Surrogate-model predictions

Pm-3m BaZrO3(110) on Immm LiC(112)
functional: estimated r2SCAN+rVV10
separation work: 1.35 J m-2

cubic VN(100) grown on cubic GaAs(100)
functional: estimated r2SCAN+rVV10
remark: this method failed a lab check: work of separation
separation work: 1.18 J m-2

monoclinic TaON(100) grown on cubic K2SnCl6(100)
functional: estimated r2SCAN+rVV10
separation work: 0.46 J m-2

P63/mmc LiNbO2(0001) on I4/mmm KAgO(101)
functional: estimated r2SCAN+rVV10
separation work: 1.2 J m-2